Approximate values: calculated results with some random noise added.

Note that the approximate r²SCAN segregation energy at the deepest site for La dissolved in Ni at 900 K is about -2.62 eV.
Evaluating the binding energy (positive if they attract) (Fermi level at the valence band's top) for a Zn substitutional on Al adjacent to a Hf substitutional on Al in alpha-aluminum(III) oxide (R-3c, No. 167) with approximate HSE06 gives 0.16 eV.
Next is B_i in the a-Ti₀.₅₀(Si,Ge)0.50 layer of a contact to Si₀.₅Ge₀.₅ (site 2, coordination 3 Ti + 2 Ge + 4 Si, sample 16), where approximate r²SCAN (VASP, unrelaxed, k points: 4) puts the segregation energy from the bulk at -0.38 eV.
The approximate r²SCAN prediction for the segregation energy (from the interior of GaN) of S_N at the AlN/GaN(0001) interface (2.85×10¹⁴ cm⁻²) is about 0.1 eV.
Result for a Σ11(113) grain boundary in Rh with S for its roomy atom, approximate r²SCAN (VASP, on a learned potential's structure, coarse mesh) level, segregation energy per defect: about -0.91 eV.
Within approximate HSE06, the binding energy (positive if they attract) (between neutral defects) for a Li substitutional on Mg adjacent to an Al substitutional on Mg in magnesium monoxide (Fm-3m, No. 225) comes to 6.28 eV.
The table lists the approximate r²SCAN+rVV10 with HSE06 band edges conduction offset (film less substrate) for SiO₂(110) (I-42d) on top of HfO₂(100) (Pca2₁) as 0.45 eV.
[approximate r²SCAN] The upper bound on the migration barrier (in all three dimensions) for N migration by the vacancy mechanism in La2O3 (P-3m1, hexagonal, on O's site, paired with a vacancy of O, charge -1) (remark: At the highest saddle the closed shell isn't the lowest electronic state) is about 1.98 eV.
If approximate r²SCAN is used for Zr migration by the interstitial mechanism in YOF (R-3m, rhombohedral, charge +4) (remark: In r2SCAN the search met a form with two or more host atoms on other elements' sites, 3.4 eV under the path's top; The lowest form's or the saddle's largest moves, in the smaller cell and then in HSE06, add up to over 0.8 Å, so HSE06's value is less sure), the resulting upper bound on the migration barrier (in all three dimensions) is 4.82 eV.
Here the electron barrier from the first layer into the second for In0.375Al0.25Ga0.375As0.5Sb0.5/Al0.9375Ga0.0625As0.0625Sb0.9375 on GaSb(001) is given by approximate HSE06+SOC as 0.5 eV.
The entry for an In2Se3-oct/TeO₂ van der Waals heterostructure (remark: this method failed a lab check: barrier for holes) records the approximate r²SCAN+rVV10 with HSE06 band edges hole barrier from the lower sheet into the upper as 0.1 eV.
For a Sb₂Te₃/MoSi₂N₄ van der Waals heterostructure (remark: this method failed a lab check: barrier for holes), we find the approximate r²SCAN+rVV10 with HSE06 band edges hole barrier from the lower sheet into the upper to be about -0.68 eV.
Method: approximate r²SCAN+rVV10 with HSE06 band edges; property: electron barrier from the lower sheet into the upper; structure: a WSi₂N₄/Bi₂Se₃ van der Waals heterostructure; value: about 2.8 eV.
Evaluating the hole barrier from the lower sheet into the upper for a HfNI/MoSeS van der Waals heterostructure (remark: this method failed a lab check: barrier for holes) with approximate r²SCAN+rVV10 with HSE06 band edges gives -1.06 eV.
The table lists the approximate HSE06+SOC hole barrier from the first layer into the second for a Hg₀.₃₁₂₅Mg₀.₆₈₇₅S₀.₅₆₂₅Te₀.₄₃₇₅/ZnTe heterostructure (substrate: ZnTe(001)) as about -0.52 eV.
The metastable transition level below conduction band (-1/-2) for Al on Si's site next to F on O's site in α-quartz SiO2 (P3221), according to approximate HSE06, is 1.69 eV.
Applied to Al₃Au on an amorphous HfO₂ substrate (remark: a learned potential made the glass), approximate r²SCAN gives the unrelaxed work of separation as 1.84 J/m².
Our approximate r²SCAN estimate of the energy relative to the main interface site (in place of In, in the second atomic layer of In0.5Al0.5As) for tin substituted for aluminum or indium at the interface between In₀.₅Al₀.₅As and the InP(001) substrate (1.43×10¹⁴ cm⁻²) is 0.02 eV.
